Estimates, from a fitted model

Columns: ML-estimated static dielectric constant; ML-estimated enthalpy of formation [eV/atom]
Zr0.1Ti0.9PbO3 is 117 -2.54
Be0.26Cu0.74O is 9.3 -1.34
YbInCO is 18.8 -1.33
Co0.5Fe1.5Mo3O8 is 14.8 -1.86
Ti3Cu2O8 is 27.0 -2.53
CoPdP2O7 is 6.8 -1.97
OTe is 21.3 -0.81
NaAgWO4 is 8.6 -1.78